Estimates from a network trained on simulations for known or invented materials.

- ScV3O9 in C2/c: ML-GW (G₀W₀@HSE06) estimated bandgap energy 5.2 eV
- MnGa14SnN16 in Cm: ML-hybrid DFT (HSE06) estimated bandgap energy 1.8 eV
- ordered CaSe0.5S0.5 in I-42d: ML-evGW0 estimated bandgap energy 5.2 eV
- Ni16Hf7TeO32 in P1: ML-PBE0 estimated bandgap energy 3.8 eV
- Mn2Hf3S8 in C2/m: ML-hybrid DFT (HSE06) estimated bandgap energy 1.7 eV
- MgBeSiO4 in Pnma: ML-hybrid DFT (HSE06) estimated bandgap energy 7.6 eV
- C8H4N2 in P21/c: ML-hybrid DFT (HSE06) estimated bandgap energy 3.7 eV
- VTeSe4 in C2/m: ML-hybrid DFT (HSE06) estimated bandgap energy 0.0 eV